Machine-learning estimates for real and hypothetical materials

Q: What does ML-r2SCAN give for Ni$_{3}$Zr in contact with a-HfO$_{2}$, with 7 interfacial O atoms per nm² (remark: a learned potential made the glass; this method failed a lab check)?
A: The WF_eff is 4.3 eV.

Task: estimate the ML-r2SCAN result for Fe-P-Ta metallic glass (15 at.% P and 4 at.% Ta, balance Fe) (remark: a learned potential made the glass).
Answer: ΔE$_{form}$ -0.1 eV/atom

Task: estimate the ML-r²SCAN+rVV10 result for As4 Si3 Zn1 in R3m, no. 160 (calculated at 300 K).
Answer: lattice thermal conductivity without isotope scattering 26 W m⁻¹ K⁻¹

Q: What does ML-r2SCAN give for the (10-14) surface of Ce3N4 in R-3m (from the bulk band edges)?
A: The E$_{vac}$ − E$_{VBM}$ is 4.0 eV.

Task: estimate the ML-r2SCAN result for largely disordered LaSr on amorphous Al2O3 with 2 O/nm² between them (remark: a learned potential made the glass).
Answer: ideal work of separation with unrelaxed surfaces 3.4 J/m²

Task: estimate the ML-evGW0 result for Ba2PN3 in C2/c.
Answer: predicted energy gap 3.6 eV

Q: What does ML-r²SCAN+rVV10 give for amorphous germanium aluminum gallium indium oxide (Ge$_{0.35}$Al$_{0.27}$Ga$_{0.27}$In$_{0.11}$O$_{1.675}$) (remark: a learned potential made the glass)?
A: The dens. is 4.6 g/cm³.

Task: estimate the ML-r2SCAN result for the (001) surface of La6Hf2Hg26GeMo3 in P4mm.
Answer: E$_{surf}$ 0.5 J/m²

Task: estimate the ML-r2SCAN result for Se10 Si3 Ti1 V2 in P4$_{2}$/mmc, no. 131.
Answer: average electron effective mass 3 m_0

Task: estimate the ML-r2SCAN result for a neutral Ga vacancy (VGa) in strontium gallium oxide SrGa$_{4}$O$_{7}$ in C2/c, no. 15 (in the gallium-rich limit).
Answer: defect formation energy 8.9 eV

Q: What does ML-r2SCAN give for Al2 Fe3 Hf3 N10 Sb3 in P$\bar{6}$m2, no. 187?
A: The ΔE$_{f}$ is -0.9 eV/atom.

Task: estimate the ML-r2SCAN result for a solid solution of hydrogen in platinum at a temperature of 450 K.
Answer: free energy of grain boundary segregation -0.2 eV